{"formula": "BaSeO4 (barium selenate)", "sg": "Pbcn, #60", "xc": "ML-DFT (r2SCAN)", "electron band mass [m0]": 0.63}
{"formula": "KRa2PuO6", "sg": "Fm-3m, #225", "xc": "ML-DFT (r2SCAN)", "electron band mass [m0]": 28}
{"formula": "CsBiP2S6", "sg": "P2_1, #4", "xc": "ML-r²SCAN+rVV10", "electron band mass [m0]": 2.30}
{"formula": "CsZnPuTe3", "sg": "Cmcm, #63", "xc": "ML-r²SCAN+rVV10", "electron band mass [m0]": 7.0}
{"formula": "RaGdTlTe3", "sg": "Cmcm", "xc": "ML-DFT (r2SCAN)", "electron band mass [m0]": 1.09}
{"formula": "CaHfSi2O7", "sg": "C2, #5", "xc": "ML-DFT (r2SCAN)", "electron band mass [m0]": 0.66}
{"formula": "Ra4Ga2Cu3Br3O10", "sg": "Cmcm, #63", "xc": "ML-DFT (r2SCAN)", "electron band mass [m0]": 4.2}
{"formula": "KRb3Ag2Sb2", "sg": "Pm", "xc": "ML-r²SCAN+rVV10", "electron band mass [m0]": 0.40}
{"formula": "W2O3(PO4)2", "sg": "P2_1/m, #11", "xc": "ML-DFT (r2SCAN)", "electron band mass [m0]": 2.49}
{"formula": "K2CdHf(Ge2O4)4·8H2O", "sg": "I-4", "xc": "ML-r²SCAN+rVV10", "electron band mass [m0]": 0.84}
{"formula": "BaCa5Te6", "sg": "C2/m, #12", "xc": "ML-r²SCAN+rVV10", "electron band mass [m0]": 0.38}
{"formula": "C9H19BRh2", "sg": "Pmmn, #59", "xc": "ML-r²SCAN+rVV10", "electron band mass [m0]": 2.39}
{"formula": "TiTe4I6", "sg": "P-1, #2", "xc": "ML-r²SCAN+rVV10", "electron band mass [m0]": 1.81}
{"formula": "Zr3N4 (zirconium(IV) nitride)", "sg": "Pnma, #62", "xc": "ML-DFT (r2SCAN)", "electron band mass [m0]": 0.76}
{"formula": "Tb2Nd4Se6S3", "sg": "Fddd", "xc": "ML-r²SCAN+rVV10", "electron band mass [m0]": 0.49}
{"formula": "CsPuSnCl6", "sg": "C2, #5", "xc": "ML-r²SCAN+rVV10", "electron band mass [m0]": 35}
{"formula": "PuZn2InAs12O24", "sg": "P1, #1", "xc": "ML-r²SCAN, without spin-orbit coupling, over all directions", "electron band mass [m0]": 18.9}
{"formula": "C17H17NO2Se", "sg": "P2_1, #4", "xc": "ML-r²SCAN+rVV10", "electron band mass [m0]": 6.2}
{"formula": "CsZr2I5", "sg": "P-1", "xc": "ML-r²SCAN+rVV10", "electron band mass [m0]": 2.9}
{"formula": "BiInO3 (bismuth indate)", "sg": "R3c, #161", "xc": "ML-DFT (r2SCAN)", "electron band mass [m0]": 1.05}
{"formula": "C4H17N8Ni4AsTe2", "sg": "P-1, #2", "xc": "ML-r²SCAN+rVV10", "electron band mass [m0]": 4.6}
{"formula": "Sr3Lu4O9", "sg": "P2/m, #10", "xc": "ML-DFT (r2SCAN)", "electron band mass [m0]": 0.57}
{"formula": "Be4WN4", "sg": "R3m", "xc": "ML-DFT (r2SCAN)", "electron band mass [m0]": 0.69}
{"formula": "LiZnBe5BO8", "sg": "P-42m", "xc": "ML-DFT (r2SCAN)", "electron band mass [m0]": 0.57}